PrBTe2 in Cmcm | ML-r²SCAN+rVV10 | B_0 41.4 GPa
CdMg2O3 in Imm2 | ML-r²SCAN+rVV10 | B_0 123 GPa
Si2Ni4PdPt in Cmcm | ML-DFT-r2SCAN | B_0 219 GPa
Ag2Hg2SiSeS4 in C2 | ML-DFT-r2SCAN | B_0 49.8 GPa
W2Si2O7 in C2/m | ML-r²SCAN+U | B_0 186 GPa
Ni15Zr4O24 in P-3m1 | ML-r²SCAN+U | B_0 171 GPa
Hg2TeI2 in P1 | ML-DFT-r2SCAN | B_0 10.0 GPa
Ra15Fe5Sb3P2O35 in P1 | ML-DFT-r2SCAN | B_0 77 GPa